Predictions of a model fitted to DFT for possibly hypothetical materials (not simulated directly):

According to ML-DFT-r2SCAN, cubic Ce2Cs21Al6 in Fm-3m has a density ρ of 3.11 g/cm^3. At the ML-DFT-r2SCAN level, Ti2Pd3Rh in C2/m shows a density ρ of 9.7 g/cm^3. According to ML-r2SCAN+rVV10, orthorhombic LaInAs in Pnma has a density ρ of 6.64 g/cm^3. According to ML-DFT-r2SCAN, orthorhombic Ac2Hg5 in Ibam has a density ρ of 12.3 g/cm^3.